| Compound | Space group | Case | Functional | Remark | ε(0/-) − Ev [eV] |
|---|---|---|---|---|---|
| CaGa₂SnN₄ | I4̄2m, #121 | calcium-on-gallium antisite defect | ML-DD-RSH-CAM | further charges may be stable | 0.7 |
| BaSnF₆ | R3̄, #148 | chromium on the tin site | ML-HSE06 hybrid DFT | further charges may be stable | 3.8 |
| GeIrO₄ | I4̄, #82 | oxygen vacancy defect | ML-DD-RSH-CAM | further charges may be stable | 3.6 |
| CaSb₂O₄ | Pmna, #53 | antimony vacancy defect | ML-HSE06 hybrid DFT | further charges may be stable | 1.3 |
| Ba₂P₂Se₆ | P2₁/c, #14 | antimony on the selenium site | ML-r2SCAN+rVV10 with HSE06 band edges | further charges may be stable | 1.4 |
| BaSrGe2S6 | Pnma | N on S's site | ML-r2SCAN with HSE06 band edges | further charges may be stable | 1.0 |
| MgSnP₂ | P6̄2c, #190 | phosphorus interstitial | ML-r2SCAN with HSE06 band edges | further charges may be stable | 1.1 |
| cubic antiperovskite Sr₃BiN | - | germanium on the bismuth site | ML-r2SCAN+rVV10 with HSE06 band edges | further charges may be stable | 0.2 |
| YF3 | P-3c1 | Zr on Y's site | ML-r2SCAN with HSE06 band edges | further charges may be stable | 8.5 |
| Na5MgGe2AsP4 | P-1 | Fe on Ge's site | ML-HSE06 hybrid DFT | further charges may be stable | 0.5 |
| Ag2ZnSiTeSe3 | Cm | N on Te's site | ML-DD-RSH-CAM | further charges may be stable | 0.0 |
| Sr5P4 | Cmce | Sn on P's site | ML-r2SCAN+rVV10 with HSE06 band edges | further charges may be stable | 0.5 |
| BeSnAs₂ | I4̄2d, #122 | oxygen on the arsenic site | ML-HSE06 hybrid DFT | further charges may be stable | 0.4 |
| C₁₁H₁₅LaO₁₀ | P1̄, #2 | indium on the hydrogen site | ML-HSE06 hybrid DFT | further charges may be stable | 3.9 |
| SrZnAsF | P4/nmm | C on As's site | ML-HSE06 hybrid DFT | further charges may be stable | 0.4 |
| MgCO₃ | R3̄c, #167 | oxygen vacancy defect | ML-DD-RSH-CAM | further charges may be stable | 8.5 |